Machine-learning estimates, not calculations

Calculations on R-3m PdCoO2(01-12) on P4/nmm PrOI(001) with ML-estimated r²SCAN+rVV10 (remark: this method failed a lab check: work of separation) yield a work of separation of 0.33 J/m².
With ML-estimated r²SCAN+rVV10, we obtain for orthorhombic perovskite-structured SrHfO3(001) covered by Sr(001) (remark: this method failed a lab check: a work of adhesion's change between two substrates) a work of separation of 0.98 J/m².
With ML-estimated r²SCAN+rVV10, we obtain for Pm-3m VRh3(111) on P63/mmc Ti3SiC2(0001) a work of separation of 5.16 J/m².
With ML-estimated r²SCAN+rVV10, we obtain for Os(10-10) [P63/mmc] deposited on Ba2NF(10-14) [R-3m] (remark: this method failed a lab check: work of separation) a work of separation of 2.07 J/m².
Calculations on TaN(100) [Fm-3m] deposited on In(001) [I4/mmm] with ML-estimated r²SCAN+rVV10 yield a work of separation of 1.18 J/m².
With ML-estimated r²SCAN+rVV10, we obtain for Ti2N(210) [P42/mnm] deposited on TiSb2(112) [I4/mcm] a work of separation of 2.92 J/m².
Calculations on SrTl(111) [Pm-3m] deposited on Zr(10-11) [P63/mmc] with ML-estimated r²SCAN+rVV10 yield a work of separation of 2.05 J/m².
With ML-estimated r²SCAN+rVV10, we obtain for MoP2(010) [Cmc21] deposited on Pb(111) [Fm-3m] a work of separation of 1.14 J/m².
Calculations on Im-3m Cr(110) on Pnnm OsAs2(010) with ML-estimated r²SCAN+rVV10 (remark: this method failed a lab check: work of separation) yield a work of separation of 3.58 J/m².
With ML-estimated r²SCAN+rVV10, we obtain for VTc(111) [Pm-3m] deposited on RuAl(100) [Pm-3m] a work of separation of 5.97 J/m².
Calculations on R-3m NaLuS2(0001) on F-43m BeTe(110) with ML-estimated r²SCAN+rVV10 yield a work of separation of 0.22 J/m².
Calculations on P63/mcm Y5Ge3(10-10) on P63/mmc Tc(10-11) with ML-estimated r²SCAN+rVV10 yield a work of separation of 4.01 J/m².